Estimates, from a fitted model

For each compound: ML-estimated specific electrical resistance [μΩ cm]; ML-estimated thermal conductivity κ [W/(m K)]; ML-estimated highest phonon frequency [cm-1]; ML-estimated formation enthalpy [eV per atom]; ML-estimated atomic volume Ω [Å³/atom]
Pd3Ba2S2: 66 2.42 290 -1.3 23.3
CoSe0.885Te0.885: 120 7.4 260 -0.34 18.80
V2SiS2: 110 7.6 470 -0.9 15.07
Na2MgIr: 20 39.5 310 0.01 22.3
SrFe5: 77 13.3 300 0.10 15.79
LaNi2B2: 58 17.6 640 -0.48 13.54
Fe0.04Ir0.96: 10 82 210 0.02 14.14
PrAl1.6Si0.4: 73 12.8 390 -0.66 22.6
LaCrAs3: 140 5.1 270 -0.8 20.3
Ce3Al2Si4 [C2/m]: 90 2.59 430 -0.72 21.9
Ni17S15: 61 16.8 360 -0.49 13.95
Pr4Mg3Ni2: 100 6.4 220 -0.24 25.5
LuCuGe: 61 9.2 220 -0.64 17.74
LaCo2Ga2C: 90 6.3 590 -0.43 15.26
Al2Ag: 7.4 103 280 -0.06 16.88
PrRhSi: 100 10.0 340 -1.0 20.5
Ti6V16Ge7: 140 6.3 350 -0.46 14.49
NaAg0.8Mo6Se6: 300 1.09 340 -0.54 21.3
La3Si4B10Pd29: 45 18.1 620 -0.56 13.73
EuPt2Sn: 62 14.0 180 -0.9 21.1
Eu11Pt4In9: 90 7.1 140 -0.78 28.4
LaTaTiC4N: 65 16.9 1000 -0.77 11.93
Ba5MnPb3 [P63/mcm, No. 193]: 320 0.65 160 -0.54 39.3
Au2B2Dy: 38 24.0 690 -0.46 14.69
RbEr2S2: 64 13.4 280 -1.8 25.9
NbNiTe3: 160 1.68 260 -0.42 23.9
SrCu [P63/mmc]: 15 51 170 -0.06 31.4
Hf4InN3: 110 11.4 540 -1.5 14.03
Mn6CeSn6: 150 7.0 250 -0.22 19.00
BaBi2: 130 6.3 110 -0.76 36.5
CeNi2P2: 80 9.8 380 -1.1 14.92
CeNi3Ge: 100 6.4 290 -0.58 15.25